Learned estimates of DFT results

| crystal | theory | remark | electron barrier [eV] |
|---|---|---|---|
| Pt(100)–ML ZrNCl interface | ML-r2SCAN+rVV10 with HSE06 band edges | this method failed a lab check | 0.51 |